Surrogate-model predictions for possibly hypothetical materials (not first-principles results)

crystal & space group & system & theory & remark & result \\
\hline
Ba3Ti2O7 & Fmm2 & interstitial Zn, in the growth that favours it most & ML-r²SCAN with HSE06 band edges & further charges may be stable & formation energy with the Fermi level at midgap 1.62 eV \\
LaCuO2 & R-3m & Pr substituting for Cu & ML-r²SCAN with HSE06 band edges & further charges may be stable; 4f levels left out & (+1/0) CTL above the VBM 2.82 eV \\
CdSe (10-10) contacted by ZrNi2Si2 & - & - & ML-r2SCAN & - & energy per unit interface area 0.82 J/m^2 \\
Be2ZnSn4Te9 & P-3 & - & ML-r²SCANh & - & optical dielectric constant 10.0 \\
amorphous In18Zn13.9Zr9O59 & - & - & ML-r²SCAN+rVV10 & a learned potential made the glass & ρ 6.16 g/cm^3 \\
Rb2VF6 & Imma & - & ML-r2SCAN & - & bulk modulus B_0 22.9 GPa \\
Sn6H8MnN2O4Cr & Cmcm & - & ML-r²SCAN+rVV10 & - & electron effective mass m* 0.89 m₀ \\
Zn3O(SO4)2 & P21/m & H_i center, in the growth limit that most favours this defect & ML-r²SCAN with HSE06 band edges & further charges may be stable & formation energy with the Fermi level at midgap 0.94 eV \\
amorphous As34Ge25Se41 & - & - & ML-r2SCAN & a learned potential made the glass & static dielectric constant 12.5 \\
amorphous Ti18.9Ga10.2Si6O65 & - & - & ML-r²SCAN+rVV10 & a learned potential made the glass & Young's modulus 102 GPa \\
ZnTe (001) contacted by Y2C & - & - & ML-r2SCAN & - & energy per unit interface area -1.06 J/m^2 \\
CoV3O8 & Iba2 & T = 300 K & ML-r²SCAN+U & - & monoisotopic lattice thermal conductivity 3.8 W m⁻¹ K⁻¹ \\
ordered La2SiTeSe0.5S3.5 & C2/m & - & ML-r2SCAN & - & mean linear CTE at 300 K 12.4 10⁻⁶/K \\
ordered Hf0.25Ti1.75Ni8B (103) & I-4m2 & - & ML-r2SCAN & - & surface energy γ 2.66 J/m^2 \\
Mg11Pd4Ga9 & Cmmm & - & ML-r2SCAN & - & plasma frequency ω_p 5.43 eV \\
Mg2TiO4 & I4/mmm & - & ML-r2SCAN & without LO-TO splitting & maximum zone-center phonon frequency (no LO-TO splitting) 706 cm-1 \\
α-In2Se3 monolayer (octahedral In down) on a NiAl (110) electrode & - & - & ML-r²SCAN+rVV10 & - & unrelaxed W_sep 2.31 J/m^2 \\
Zn2Sc2O5 & P2221 & - & ML-r2SCAN & - & optical dielectric constant 4.27 \\
H-terminated diamond (110) contacted by Sc5Si3 & - & - & ML-r²SCAN with HSE06 band edges & this method failed a lab check & electron barrier height 4.73 eV \\
Mg3O2 & I4/mmm & - & ML-r2SCAN & - & estimated band-gap energy 0.00 eV \\
TiNi2 & Fd-3m & - & ML-r²SCAN, quasi-harmonic to first order & - & mean linear thermal expansion coefficient at 300 K from r2SCAN 10.2 10⁻⁶/K \\
Ti2GaSbRhO (110) & Pm & - & ML-RPBE & - & energy of adsorption of OH (GGA-RPBE) -1.24 eV \\
amorphous In19.4Sn11.3Zr5.9O63.4 & - & - & ML-r²SCAN+rVV10 & a learned potential made the glass & formation energy per atom (E_form) -2.10 eV atom⁻¹ \\
Cu[B(OH)4]2 & P-1 & - & ML-r²SCAN and r²SCAN+rVV10 & - & optical dielectric constant 2.67 \\
Si0.25Ge0.75/Si0.03125Ge0.96875 heterojunction, (110) orientation, at the in-plane lattice constant of Si0.46875Ge0.53125 & - & - & ML-HSE06 with spin–orbit coupling & this method failed a lab check & conduction band lineup (Si0.03125Ge0.96875 measured from Si0.25Ge0.75) 0.01 eV \\
Tl2CeSe3 & P21/m & - & ML-r2SCAN & - & bulk modulus B_0 25.4 GPa \\
CdZn(CN2)2 & I-42d & - & ML-r2SCAN & without LO-TO splitting & maximum zone-center phonon frequency (no LO-TO splitting) 2156 cm-1 \\
amorphous Sr52Si48 oxynitride with 17% N & - & - & ML-r2SCAN & a learned potential made the glass & formation energy per atom (ΔE_f) -2.82 eV atom⁻¹ \\
rhombohedral KErS2 (0001) covered by orthorhombic CaBr2 (110) & - & - & ML-r²SCAN+rVV10 with HSE06 band edges & 4f levels left out & valence band lineup (CaBr2 measured from KErS2) -4.27 eV \\
CaMgSi3 & I4mm & - & ML-PBEsol with spin–orbit coupling & - & room-temperature resistivity 24.5 μΩ-cm \\
AgBi2F8 & C2/m & - & ML-r2SCAN & - & estimated band-gap energy 0.81 eV \\
NbGaSn3Mo4O22 & P3121 & - & ML-HSE06 & - & optical dielectric constant 3.28 \\